1. In0.4375Ga0.5625As0.4375Sb0.5625/InSb heterojunction, pseudomorphic on In0.375Al0.625As(001): ML-HSE06 + spin-orbit coupling (remark: this method failed a lab check) conduction band lineup (second layer measured from the first layer) 0.0 eV
2. AlAs0.8125Sb0.1875/Al0.8125Ga0.1875As0.125Sb0.875 heterojunction, pseudomorphic on InP(001): ML-HSE06 + spin-orbit coupling (remark: this method failed a lab check) conduction band lineup (second layer measured from the first layer) 0.3 eV
3. Si/Si0.34375Ge0.65625 heterojunction, pseudomorphic on Si0.25Ge0.75(001): ML-HSE06 + spin-orbit coupling (remark: this method failed a lab check) conduction band lineup (second layer measured from the first layer) 0.6 eV
4. In0.375Al0.1875Ga0.4375N/GaN heterojunction, pseudomorphic on GaN(10−10): ML-HSE06 + spin-orbit coupling (remark: this method failed a lab check) conduction band lineup (second layer measured from the first layer) 0.7 eV